# Neural-network predictions for possibly hypothetical materials

compound & symmetry & functional & unscreened plasma frequency [eV] \\
\hline
RaLaMn2O6 & P4/mmm & ML-r²SCAN+U & 3.5 \\
rhombohedral HfFeCo2 & No. 166 & ML-DFT-r2SCAN & 3.0 \\